Machine-learning estimates for materials that may not exist (not calculations):

1. tetragonal InCu2Ho2 (space group P4/mbm): ML-DFT (r2SCAN) compression modulus 82 GPa